| Formula | Symmetry | Theory | Electron effective mass for density of states calculations [m_e] |
|---|---|---|---|
| Ba3Rb2S8Sn2 | P2_1/c, #14 | ML-r²SCAN+rVV10 | 0.48 |
| Al7O48TcW12 | P1, #1 | ML-r²SCAN | 8.9 |
| As2Cs2GaRb | Ibam, #72 | ML-r²SCAN+rVV10 | 0.197 |
| Na6Hf9Ni3Sn2O28 | P-3 | ML-r²SCAN | 1.59 |
| Br6K2PbRa | P4/mmm, #123 | ML-r²SCAN+rVV10 | 1.02 |
| BrIO2U2 | P1, #1 | ML-r²SCAN+rVV10 | 2.46 |
| H12N8O3 | P-1, #2 | ML-r²SCAN+rVV10 | 6.7 |
| O13P7 | P1, #1 | ML-r²SCAN+U | 8.1 |
| F8GeZn2 | C2/m, #12 | ML-r²SCAN | 0.49 |
| F4Fr3Li | C2/m, #12 | ML-r²SCAN | 0.44 |
| KHfGeS2F3 | Cm | ML-r²SCAN+rVV10 | 2.22 |
| BiCeNa2S4 | P2/m, #10 | ML-r²SCAN+rVV10 | 0.64 |
| LaBiSbI3 | R-3m | ML-r²SCAN+rVV10 | 0.70 |
| H18Na15O5 | P2_1, #4 | ML-r²SCAN+rVV10 | 1.75 |
| AsLiP2S6 | C2/c, #15 | ML-r²SCAN+rVV10 | 3.1 |
| C13H14AgClN2O4S2 | P-1, #2 | ML-r²SCAN+rVV10 | 6.2 |
| InO6PuSr2 | P-1, #2 | ML-r²SCAN | 10.6 |
| KPu2Fe2Co4Cl18 | Fmmm | ML-r²SCAN+U | 8.7 |
| BaSi3SnPbSe5 | P-3m1 | ML-r²SCAN+rVV10 | 0.57 |
| Ag2Cl8Cu3 | C2/m, #12 | ML-r²SCAN+U+rVV10 | 9.7 |
| Ca3V2O8 (tricalcium divanadate) | R-3m, #166 | ML-r²SCAN | 5.7 |
| Mg2NbO6Ta | P2_1/m, #11 | ML-r²SCAN+U | 2.8 |
| La2CuO2F | R-3m | ML-r²SCAN | 3.1 |
| Cl5ITi2 | Amm2, #38 | ML-r²SCAN+U+rVV10 | 9.8 |